## Ti3WC4 (Cmmm, orthorhombic)
ML-r²SCAN results
formation energy: -0.78 eV/atom

## TiCu4Al (P3m1, trigonal)
ML-r²SCAN results
resistivity at 300 K: 36.4 μΩ cm

## LaMg11Zn11As9Se10 (C2221, orthorhombic), (110) face
ML-r2SCAN+rVV10 results
surface energy: 0.69 J/m2

## TaN(100) (Fm-3m)/In2Ge2O7(111) (C2/m) stack
ML-r2SCAN+rVV10 with HSE06 band edges results
remark: this method failed a lab check
electron barrier: 0.01 eV

## amorphous SiO2/HfO2 with an oxide layer of Gd, at 3.6×10¹⁴ cations/cm²
ML-r²SCAN results
remark: a learned potential made the glass; this method failed a lab check; the HfO2 is largely crystalline
threshold shift: -0.446 V

## Sc2Cr3Hg2C4 (P63/mmc, hexagonal), (0001) face
ML-r²SCAN results
work function: 4.44 eV

## C8H22I6N2Sn2 (C2/c, monoclinic)
ML-r2SCAN+rVV10 results
hole mass: 1.69 m_e

## strontium thioindate (SrIn2S4) (Fddd, orthorhombic), Mg incorporated on the In sublattice (Mg_{In})
ML-r2SCAN+rVV10 with HSE06 band edges results
remark: further charges may be stable
transition level above valence band (0/-1): 0.70 eV

## ordered ZnSe0.75Te0.25 (P-43m, cubic), Zn interstitial migration, ion charge: 2, path: the easiest
ML-HSE06 on a learned potential's paths results
migration barrier: 0.55 eV

## Pd(111) on top of MgGa2O4(001)
ML-r2SCAN+rVV10 with HSE06 band edges results
electron barrier: 2.13 eV

## Nb3Si(110) (P42/n) covered by Ba3P14(010) (P21/c)
ML-r2SCAN+rVV10 results
remark: this method failed a lab check
work of separation: 3.00 J/m²

## Te0.65Ag0.35 glass
ML-r2SCAN+rVV10 results
remark: a learned potential made the glass
formation energy: 0.02 eV/atom